Values estimated by a neural network for known or invented materials (not simulated directly)

At the ML-r2SCAN level, Ge4Br8N3F9 [R-3m] shows a Poisson ratio of 0.30.
According to ML-r2SCAN, ZrCo2Si2 [I4/mmm] has a permittivity at 633 nm (ε2) of 15.
At the ML-r2SCAN level, LaHf3C2As2 [P3m1] shows a Poisson ratio of 0.24.
According to ML-r2SCAN+rVV10, Mg2Na6Sb3H7 [P4/nmm] has a predicted least direct gap of 1.6 eV.
At the ML-DD-r2SCANH with spin-orbit coupling level, BeGeAs2 [C2/c] shows an excess of the least direct gap over the band gap by DD-r2SCANH of 0.29 eV.
According to ML-r2SCAN, La2YAsO7 [Imma] has a vibrational free energy (298 K) of 31 meV/atom.
According to ML-r2SCAN, Sn3Cu3GaInCa2 [Pm] has an interband ε2 (0.75 eV) of 33.
At the ML-r2SCAN and r2SCAN+rVV10 level, CsSrCl3 [Pnma] shows a reflectance below the gap of 0.052.